amorphous SiO2/HfO2 with an oxide layer of 50% Sn and 50% Mg, at 10.9×10¹⁴ cations/cm² / ML-DFT (r2SCAN) (remark: a learned potential made the glass; this method failed a lab check; the HfO2 is largely crystalline) / threshold shift: -0.170 V
Rb2SiSe2 (space group P-3m1) / ML-DFT (r2SCAN) / electronic permittivity by r2SCAN: 3.89
Ta5V3 (space group P4/mmm) / ML-DFT (r2SCAN) / estimated band gap: 0.00 eV
HfSiO4 with a RuTi overlayer / ML-DFT (r2SCAN) (remark: a learned potential made the glass) / unrelaxed work of separation: 2.26 J/m²
SiGe (12.5% Ge)–In0.8125Ga0.1875As0.0625P0.9375 heterointerface (substrate: Si(110)) / ML-HSE06+SOC (remark: this method failed a lab check) / electron barrier from the first layer into the second: 0.01 eV
AlGaN (43.75% Al)–InAlN (31.25% In) heterointerface (substrate: GaN(0001)) / ML-HSE06+SOC (remark: this method failed a lab check) / hole barrier from the first layer into the second: -0.28 eV
ZnYGaGeO6 (space group Pm, No. 6) / ML-DFT (r2SCAN) / electronic permittivity by r2SCAN: 4.03
NbRh on ZnS(001) / ML-DFT (r2SCAN) / interface energy: 0.65 J/m²